Machine-learning estimates, not calculations

ML-HSE06 run on 4H-SiC, Ge on C's site next to interstitial H finished: complex binding energy for total charge +1 = 0.37 eV
surrogate r2SCAN run on α-quartz SiO2, Cu atom at an interstitial site in the -1 charge state finished: long-range migration barrier = 0.24 eV
ML-estimated HSE06 run on monoclinic HfO2 (space group P21/c), nearest-neighbor pair of S at an O site and Na at a Hf site (remark: shallow levels aren't counted) finished: thermodynamic charge transition level (+3/+1) from the valence band = 1.74 eV
surrogate HSE06 run on β-Si3N4, complex of C substituting for N and a Zn_Si substitution finished: fixed-charge binding energy (q = -3) = -1.77 eV
estimated HSE06 run on wurtzite AlN, phosphorus in place of one nitrogen atom paired with tin at an aluminum site (remark: shallow levels aren't counted) finished: ε(+2/+1) above the valence band maximum = 0.24 eV
estimated HSE06 run on diamond cubic Si (space group Fd-3m), 1NN complex of interstitial Co with substitutional Sb on the Si site finished: binding energy (positive if they attract) (Sb_Si(+1) + Co_i(0) → Sb_Si–Co_i(+1)) = -0.11 eV
estimated HSE06 run on ZrO2 (space group P42/nmc), aluminum migration by the interstitial mechanism, tetragonal, charge +1 finished: diffusion barrier = 1.74 eV